Output of a DFT surrogate for materials that may not exist (not calculations):

With ML-r2SCAN, we obtain for a (010)-oriented Ba6BiCl2InS8 surface [C2/c, monoclinic] an ionization energy of 4.34 eV.